Crystal; Symmetry; Method; Remark; Result
PbTiO3/Ba0.5Sr0.5ZrO3 on LSAT(001); -; an ML model of a dielectric-dependent hybrid+SOC; this method failed a lab check; conduction band offset of Ba0.5Sr0.5ZrO3 with respect to PbTiO3 1.64 eV
C3H5N9O4; No. 11; ML-HSE06 hybrid DFT; -; predicted E_gap 3.62 eV
Ni7Ir2Cu2; No. 2; ML-HSE06 hybrid DFT; -; predicted E_gap 0.00 eV
Si2S; No. 136; ML-r2SCAN meta-GGA; without LO-TO splitting; top zone-centre optical mode 532 cm-1